sodium tantalate/potassium niobate grown on PrScO₃(001) by an ML model of a dielectric-dependent hybrid + spin-orbit coupling (remark: this method failed a lab check) -> conduction band step from the first layer to the second layer -0.95 eV
Ba₀.₅Pb₀.₅Zr₀.₅Ti₀.₅O₃/lanthanum indate grown on SrZrO₃(001) by an ML model of a dielectric-dependent hybrid + spin-orbit coupling (remark: this method failed a lab check) -> conduction band step from the first layer to the second layer 0.88 eV
NaTaₓSb₁₋ₓO₃ (x = 0.25)/calcium zirconate grown on YInO₃(001) by an ML model of a dielectric-dependent hybrid + spin-orbit coupling (remark: this method failed a lab check) -> conduction band step from the first layer to the second layer 2.54 eV
sodium tantalate/calcium stannate grown on K₀.₅Na₀.₅NbO₃(001) by an ML model of a dielectric-dependent hybrid + spin-orbit coupling (remark: this method failed a lab check) -> conduction band step from the first layer to the second layer 0.23 eV
potassium tantalate/sodium antimonate grown on BiAlO₃(001) by an ML model of a dielectric-dependent hybrid + spin-orbit coupling (remark: this method failed a lab check) -> conduction band step from the first layer to the second layer -0.67 eV
β-Al0.25Ga1.75O3/β-Al1.25In0.25Ga0.5O3 on β-Al0.5Ga1.5O3(−201) by an ML model of a dielectric-dependent hybrid + spin-orbit coupling (remark: this method failed a lab check) -> conduction band step from the first layer to the second layer 0.58 eV
potassium niobate/lead titanate grown on K₀.₅Na₀.₅TaO₃(001) by an ML model of a dielectric-dependent hybrid + spin-orbit coupling (remark: this method failed a lab check) -> conduction band step from the first layer to the second layer 0.53 eV
KTaₓNb₁₋ₓO₃ (x = 0.25)/LaScₓIn₁₋ₓO₃ (x = 0.75) grown on KTa₀.₂₅Nb₀.₇₅O₃(001) by an ML model of a dielectric-dependent hybrid + spin-orbit coupling (remark: this method failed a lab check) -> conduction band step from the first layer to the second layer 3.44 eV